A fitted model's guesses for possibly hypothetical materials.

We ran ML-r²SCAN on Gd3Pd7P4 (space group C2/m, monoclinic) and found that its E is 145 GPa.

When P6/mmm MgB2(10-11) on an I4/mmm BaO2(001) substrate is calculated with ML-r2SCAN+rVV10, the minimum distance across the interface d_min is 1.38 Å.

When Sr3Hf9ZnO12F20 (space group P-1) (at 300 K) is calculated with ML-r²SCAN, the lattice thermal conductivity (k_L) is 2.27 W/m·K.

When C10H22O4 (space group P2_1/c, monoclinic) is calculated with ML-r2SCAN+rVV10, the energy separation between the two lowest conduction bands is 0.06 eV.